Estimated by a model fitted to DFT

crystal, symmetry, case, method, remark, result
wurtzite GaN, -, interstitial Li next to interstitial N, ML-estimated HSE06, -, "energy lowering upon pairing, Li_i(+1) + N_i(0) → Li_i–N_i(+1) 0.52 eV"
silicon, -, Sb_Si substitutional defect paired with an extra K atom between lattice sites at nearest-neighbour distance, estimated HSE06, -, binding energy of the +2 complex -0.35 eV
germanium, -, complex of a H atom at an interstitial site and a Na interstitial, ML-estimated HSE06, -, binding energy (positive if they attract) (H_i(-1) + Na_i(+1) → H_i–Na_i(0)) 0.84 eV
zinc-blende SiGe, F-43m, "complex of magnesium substituting for silicon and interstitial cobalt, an ordered alloy", ML-predicted HSE06, -, binding energy with pair and constituents neutral 1.66 eV
bixbyite In2O3, Ia-3, B_In-Br_O pair, ML-predicted HSE06, shallow levels aren't counted, E(+4/+3) − E_VBM 0.25 eV
β-Si3N4, -, Na at an interstitial site with substitutional Re on the Si site as its nearest neighbour, ML-predicted HSE06, -, binding energy (positive if they attract) (between neutral defects) 2.32 eV
Sc2O3, -, "interstitial S atom carrying total charge -2, bixbyite", ML-estimated r2SCAN, -, diffusion barrier 1.95 eV
BAs, -, "Hf(i) carrying total charge +2, zinc-blende", ML-r2SCAN, -, kinetic barrier to long-range diffusion 2.68 eV